Machine-learning estimates, not calculations

| formula | functional | W_sep [J m⁻²] |
|---|---|---|
| Pnma BaCO3(100) on Pnma GeS(100) | ML-estimated r2SCAN+rVV10 | 0.4 |